Estimates, from a fitted model

Columns: ML-estimated bulk modulus [GPa]; ML-estimated thermal expansion coefficient [10⁻⁶/K]
Mg0.3Cd0.7, 46.7 26.7
Na4MgSi2PtO9, 83 15.9
Ti0.7624Cr0.0156Zr0.28Al0.942, 109 10.5
Ge0.95Sn0.05O2, 109 6.4
HNdO2, 94 12.2
TiSrF6, 46.1 10.8
Ba5Lu3Cu26, 61 16.3
NiCl1.5Br0.5, 23.0 21.7
MoNaO6Si2, 118 10.5
Ho4In2Mn3O12, 155 7.4
Cr2GeO, 127 13.9
MgSb2Sn, 43.9 5.1
MoRu2, 290 7.5
FeMo3, 252 8.1
CdZn, 52 30.4
NdRu6Ge6, 177 9.8